orthorhombic TaIrTe4(001)/tetragonal RbN3(112)
functional: ML-r²SCAN+rVV10
remark: this method failed a lab check
ideal work of separation (W_sep): 0.22 J m⁻²

hexagonal TaSi2(10-10)/tetragonal TaO2(100)
functional: ML-r²SCAN+rVV10
remark: this method failed a lab check
ideal work of separation (W_sep): 2.07 J m⁻²

cubic BaF2(111)/cubic Rb2Se(110)
functional: ML-r²SCAN+rVV10
remark: this method failed a lab check
ideal work of separation (W_sep): 0.39 J m⁻²

monoclinic Ir4Si5(001)/cubic AlP(110)
functional: ML-r²SCAN+rVV10
remark: this method failed a lab check
ideal work of separation (W_sep): 1.87 J m⁻²